# Neural-network predictions for known or invented materials (not calculations)

When SnCu₂O₅ (P2/c, No. 13) is calculated with ML-r2SCAN+rVV10, the formation enthalpy is -1.0 eV/atom.
When Ba3VNb2O9 (P63/mmc) is calculated with ML-HSE06, the formation enthalpy is -3.0 eV/atom.
When TiCr5 (Cmmm) is calculated with ML-r2SCAN, the formation enthalpy is 0.1 eV/atom.
We ran ML-r2SCAN on Rh₂Sc₃Y (Pmc2₁, No. 26) and found that its formation enthalpy is -0.7 eV/atom.
We ran ML-r2SCAN+rVV10 on Nb₂Co₄GePt₂S₁₄ (R3m, No. 160) and found that its formation enthalpy is -0.6 eV/atom.
We ran ML-r2SCAN on NiCoTi₆N (C2/m, No. 12) and found that its formation enthalpy is -0.6 eV/atom.
We ran ML-r2SCAN on PtPdIn₃VSc₄ (P1, No. 1) and found that its formation enthalpy is -0.7 eV/atom.
When ordered K₀.₅Rb₁.₅NaYI₆ (P-1, No. 2) is calculated with ML-r2SCAN+rVV10, the formation enthalpy is -1.6 eV/atom.
We ran ML-r2SCAN on PtNi₃Si₂ (P4mm, No. 99) and found that its formation enthalpy is -0.5 eV/atom.
We ran ML-r2SCAN+U on W₂Ag₃Zn₈O₁₈ (Cc, No. 9) and found that its formation enthalpy is -1.4 eV/atom.
We ran ML-r2SCAN on ordered Lu₂Si₀.₅Ge₀.₅PdO₆ (P-1, No. 2) and found that its formation enthalpy is -2.8 eV/atom.
When AgTmSe₂ (I4₁md, No. 109) is calculated with ML-HSE06+D3, the formation enthalpy is -1.4 eV/atom.
We ran ML-r2SCAN on Pd₂Nb₂TiCa₂ (P4mm, No. 99) and found that its formation enthalpy is -0.3 eV/atom.
When FeYAl2Sb4O12 (Amm2) is calculated with ML-r2SCANh, the formation enthalpy is -2.2 eV/atom.
We ran ML-r2SCAN on ZrY₂TbS₄ (Imm2, No. 44) and found that its formation enthalpy is -2.2 eV/atom.
We ran ML-r2SCAN on ZrMg₅₀Y₃ (P3m1, No. 156) and found that its formation enthalpy is 0.0 eV/atom.
We ran ML-r2SCAN+rVV10 on GaMgH₅ (C222₁, No. 20) and found that its formation enthalpy is -0.1 eV/atom.
When Ca₅Ge₃ (R3, No. 146) is calculated with ML-r2SCAN+rVV10, the formation enthalpy is -0.7 eV/atom.
When RaGd2F8 (C2/m) is calculated with ML-r2SCAN, the formation enthalpy is -3.9 eV/atom.
We ran ML-r2SCAN on Zn₂AgNi (P4/mmm, No. 123) and found that its formation enthalpy is -0.1 eV/atom.
When Pd₄V₃Ti₉C₂ (P2/c, No. 13) is calculated with ML-r2SCAN, the formation enthalpy is -0.5 eV/atom.
We ran ML-r2SCAN on PtPdSr₂ (P2₁/m, No. 11) and found that its formation enthalpy is -0.8 eV/atom.
We ran ML-r2SCAN on Ga₂Mg₂Se₂O₃ (P-3m1, No. 164) and found that its formation enthalpy is -1.9 eV/atom.
When Ga₂RaAs₂O₇ (P2₁/m, No. 11) is calculated with ML-PBE0, the formation enthalpy is -1.9 eV/atom.
We ran ML-r2SCAN+rVV10 on Cs5Nb4SbF30 (P3) and found that its formation enthalpy is -3.3 eV/atom.
We ran ML-r2SCAN on Rh₃In₂Nb₄Be (P6₃/mmc, No. 194) and found that its formation enthalpy is -0.3 eV/atom.
We ran ML-r2SCAN on Pt₇Sn (P4/mmm, No. 123) and found that its formation enthalpy is -0.2 eV/atom.
When LiTl₃S₄ (P-6m2, No. 187) is calculated with ML-r2SCAN+rVV10, the formation enthalpy is -0.5 eV/atom.
We ran ML-r2SCAN on YPd₉Ta₂ (P4/mmm, No. 123) and found that its formation enthalpy is -0.6 eV/atom.
We ran ML-r2SCAN on Rh6PtAl (C2/m) and found that its formation enthalpy is -0.3 eV/atom.
When Ga₃LaSn (Cmcm, No. 63) is calculated with ML-r2SCAN, the formation enthalpy is -0.5 eV/atom.
When RuSrBa₂H₆O (P4/mbm, No. 127) is calculated with ML-r2SCAN, the formation enthalpy is -1.0 eV/atom.